Learned estimates of DFT results for real and hypothetical materials:

When KNaZnH4 (space group P21/m) is calculated with ML-DFT-r2SCAN, the estimated E_gap is 4.60 eV.

When β-Al0.5In0.5GaO3/β-Ga2O3 on β-Al0.5Ga1.5O3(001) is calculated with an ML model of a dielectric-dependent hybrid with spin–orbit coupling (remark: this method failed a lab check), the Ev(β-Al0.5In0.5GaO3) - Ev(β-Ga2O3) is 0.28 eV.

We ran ML-DFT-HSE06 on melt-quenched amorphous MgTeON (29.5 at.% Mg, 15.2 at.% Te, 46.5 at.% O and 8.9 at.% N) (remark: a learned potential made the glass) and found that its estimated band gap (tail states included) is 3.37 eV.

When amorphous As43Al20Te37 is calculated with ML-DFT-r2SCAN (remark: a learned potential made the glass), the static relative permittivity εr is 16.9.

When the (11-21) surface of BaY2Zn3 (space group P6/mmm) is calculated with ML-RPBE, the O adsorption energy (RPBE) is -2.60 eV.

When triclinic LaYS4 (lanthanum yttrium sulfide) (space group P-1) is calculated with ML-DD-RSH-CAM, the estimated E_gap is 2.62 eV.

We ran ML-DFT-r2SCAN on rhombohedral S6O18 (space group R3m) and found that its effective mass of electrons is 0.74 m_e.

We ran ML-r²SCAN+U on the (110) surface of monoclinic AlPO4 (aluminum phosphate) (space group C2/m) and found that its IP is 7.68 eV.

When the (001) surface of NaPt2P2 (space group I4/mmm) is calculated with ML-DFT-r2SCAN, the surface energy σ is 0.56 J/m^2.

When monoclinic C14H16N2O (space group Pm) is calculated with ML-r²SCAN+rVV10, the effective mass of electrons is 4.9 m_e.

We ran ML-DFT-r2SCAN on triclinic Be3HoLa2P2N8 (space group P-1) and found that its hole effective mass is 1.96 m_e.

We ran ML-DFT-r2SCAN on Mn and Ti on each other's sites in cubic Ti4Mn2S (titanium manganese sulfide) (space group Fd-3m) (charge: 0) and found that its energy required to interchange two atoms on nearby lattice sites is 0.81 eV.

We ran ML-DFT-r2SCAN on Ca3BeZn6Cd2Se12 (space group I-42m) and found that its average lattice thermal conductivity κL at 300 K without isotope scattering (Boltzmann transport equation, r2SCAN) is 2.00 W m⁻¹ K⁻¹.

We ran ML-r²SCAN+rVV10 on melt-quenched amorphous SiZrON (28 at.% Si, 8.4 at.% Zr, 45.2 at.% O and 18.4 at.% N) (remark: a learned potential made the glass) and found that its elastic modulus is 112 GPa.

When melt-quenched amorphous Se-Te-Si (30 at.% Te and 28 at.% Si, balance Se) is calculated with ML-r²SCAN with HSE06's shift (remark: a learned potential made the glass; this method failed a lab check), the estimated Eg (Tauc) is 1.53 eV.

When TePd3Mg (space group P4mm) is calculated with ML-DFT-r2SCAN, the elastic shear modulus is 27.4 GPa.

When amorphous Ge4Te57S39 is calculated with ML-r²SCAN+rVV10 (remark: a learned potential made the glass), the elastic modulus is 17.4 GPa.

When In0.5625Al0.4375P/In0.0625Al0.9375As on In0.125Al0.875Sb(001) is calculated with ML-HSE06 with spin–orbit coupling (remark: this method failed a lab check), the Ec(In0.0625Al0.9375As) - Ec(In0.5625Al0.4375P) is 0.02 eV.

We ran ML-DFT-r2SCAN on the (31-1) surface of Er2Pt9Ga3 (space group C2/c) and found that its r2SCAN Ead(CO) is -2.01 eV.

When orthorhombic Sr-Ni-Sn-Pd compound Sr2Ni5Sn14Pd5 (space group Imm2) is calculated with ML-DFT-r2SCAN, the unscreened plasma frequency is 3.45 eV.

When monoclinic TmNbO4 (thulium niobate) (space group P2/c) is calculated with ML-r²SCAN+rVV10, the elastic shear modulus is 74 GPa.

When melt-quenched amorphous scandium lanthanum yttrium silicon oxide (La/(Sc+La+Y+Si) = 0.32, Y/(Sc+La+Y+Si) = 0.22, Si/(Sc+La+Y+Si) = 0.13) is calculated with ML-DFT-HSE06 (remark: a learned potential made the glass), the estimated band gap (tail states included) is 5.18 eV.

When a neutral missing silicon atom in tetragonal Hf3SiO8 (space group I-42m) (silicon chemical potential at its upper limit) is calculated with ML-DFT-r2SCAN, the E_f is 13.26 eV.

When tetragonal ZrVO4 (zirconium vanadium oxide) (space group I41/a) is calculated with ML-DFT-r2SCAN, the bulk modulus K is 222 GPa.